These calculated values have been blurred a little, so none is exact.

Note that the approximate HSE06 + spin-orbit coupling electron barrier from the first layer into the second for a Ga$_{0.4375}$Al$_{0.5625}$Sb/indium arsenide heterostructure, coherently strained to (001)-oriented GaSb is -1.3 eV.
The approximate r²SCAN prediction for the top of the highest hop in which the guest moves of migration of the Cr$_\text{Ta}$–V$_\text{Ta}$ pair in rock-salt tantalum carbide (Fm$\bar{3}$m) (remark: The lowest form has the vacancy as far from the guest as the definition allows, so they may repel, and be kept together only by the definition) is 3.8 eV.
The electron barrier obtained with approximate r2SCAN with HSE06 band edges for a HfRu contact to β-Ga$_{2}$O$_{3}$(001) (remark: this method failed its lab check) is about 0.0 eV.
Next is interstitial Pd diffusion in wurtzite beryllium oxide (P6$_{3}$mc, charge state 0), where approximate r²SCAN puts the migration barrier (within the (0 0 1) plane) at 0.6 eV.
For migration of the In$_\text{Y}$–V$_\text{Y}$ pair in rhombohedral yttrium oxyfluoride (R$\bar{3}$m, charge state -3), the top of the highest hop in which the guest moves expected from approximate r²SCAN is 1.83 eV.
We report the approximate r2SCAN+rVV10 work of separation for nickel(II) sulfide (02$\bar{2}$1) with a PrHg(110) overlayer as about 2.27 J/m².
For a defect pair of a substitutional C impurity at the As site and a substitutional Cu impurity at the Ga site in zinc-blende gallium arsenide (remark: C_As–Cu_Ga(0) may not be converged), we find the approximate HSE06 binding energy (positive if they attract) (between neutral defects) to be about -0.38 eV.
For Hf migration by the interstitial mechanism in Al2O3 (R-3c, corundum, charge +4) (remark: 1 of the search's elastic bands or relaxations gave no result, which could hide a lower path), approximate r²SCAN gives the migration barrier (in all three dimensions) as 4.47 eV.
Approximate HSE06 puts the binding energy (positive if they attract) (between neutral defects) for a defect pair of a Te monovacancy and a Te monovacancy in zinc-blende cadmium telluride at about 0.12 eV.
The hole barrier from the lower sheet into the upper obtained with approximate r2SCAN+rVV10 with HSE06 band edges for PtSe2 on arsenene (remark: this method failed a lab check: barrier for holes) is 0.32 eV.
Here the migration barrier (in all three dimensions) for Br migration by the interstitial mechanism in BeO (P63mc, wurtzite, charge -1) is given by approximate HSE06 as about 2.61 eV.
The entry for carbon occupying the germanium site at the interface of GaAs grown on (110)-oriented germanium (at a coverage of 0.73 × 10¹⁴ atoms cm⁻²) records the approximate r²SCAN segregation energy (from the interior of Ge) as -0.24 eV.
Question: For a defect pair of a substitutional B impurity at the Si site and a Si-on-Hf antisite in hafnium silicate (I4$_{1}$/amd), what is the binding energy (positive if they attract) (B_Si(-1) + Si_Hf(-1) → B_Si–Si_Hf(-2)) in approximate PBE0? Answer: 0.19 eV.
For the migration barrier (within the (0 0 1) plane) of interstitial Ar diffusion in wurtzite aluminum nitride (P6$_{3}$mc, charge state 0) (remark: r2SCAN's barrier changed by +0.46 eV from the smaller supercell to the larger, so it may not be converged in the cell's size), approximate r²SCAN yields about 1.93 eV.
The table lists the approximate HSE06 binding energy (positive if they attract) (B_Si(-1) + Zn_Si(-1) → B_Si–Zn_Si(-2)) for B on Si's site next to Zn on Si's site in diamond cubic Si (Fd-3m) as about -0.1 eV.
